At the ML-r2SCAN level, TiHfNiPd (F-43m) shows a plasma frequency of 4.4 eV.
At the ML-r2SCAN level, AlGa3Cu6Ag4 (P-3m1) shows a plasma frequency of 7.4 eV.
At the ML-r2SCAN level, Zn3In6NiPd23Au (P21/m) shows a plasma frequency of 3.5 eV.
At the ML-r2SCAN level, Pd3Cu4Al2 (P-62m) shows a plasma frequency of 5.9 eV.
According to ML-r2SCAN, Sr6Mg3Ru (P21/m) has a plasma frequency of 1.8 eV.
At the ML-r2SCAN level, Ti5RhAl4 (P4/mmm) shows a plasma frequency of 3.3 eV.
At the ML-r2SCAN level, Hf2Se3 (P-31c) shows a plasma frequency of 3.1 eV.
At the ML-r2SCAN level, ZrZn56Ga2Pd7Pt14 (Immm) shows a plasma frequency of 4.0 eV.
According to ML-r2SCAN, Co4As3Ga (Pmmm) has a plasma frequency of 4.1 eV.
At the ML-r2SCAN level, Y6C2NTe3 (C2/m) shows a plasma frequency of 2.7 eV.
At the ML-r2SCAN level, Ba2Zn4Ge3Si (P-4m2) shows a plasma frequency of 4.6 eV.
At the ML-r2SCAN+rVV10 level, CsFeUSe3 (Cmcm) shows a plasma frequency of 1.4 eV.
According to ML-r2SCAN, ordered Ta0.5Nb2.5Ru (Cmmm) has a plasma frequency of 5.1 eV.
According to ML-r2SCAN, Y2Mn2VRh7 (Cm) has a plasma frequency of 2.5 eV.
According to ML-r2SCAN, Ca3NiFe3Ga2 (P4/mmm) has a plasma frequency of 2.5 eV.
According to ML-r2SCAN, ThMg2NiIrRh (P4/mmm) has a plasma frequency of 4.2 eV.
According to ML-r2SCAN, Sr2Mg2Ge4BPd5 (I-4m2) has a plasma frequency of 4.1 eV.
According to ML-r2SCAN, ZnCo2In5 (P42/m) has a plasma frequency of 1.8 eV.
According to ML-r2SCAN, YbIrIn5 (P4/mmm) has a plasma frequency of 4.3 eV.
According to ML-r2SCAN, PdZnAu5 (Cmmm) has a plasma frequency of 6.7 eV.
According to ML-r2SCAN, La5Y7Mg2 (P-1) has a plasma frequency of 1.6 eV.
According to ML-r2SCAN, Y2Zn7Al (P4mm) has a plasma frequency of 5.7 eV.
At the ML-r2SCAN level, ScPt2P (P4/mmm) shows a plasma frequency of 4.6 eV.
According to ML-r2SCAN, Pt2TiGe (P-3) has a plasma frequency of 2.4 eV.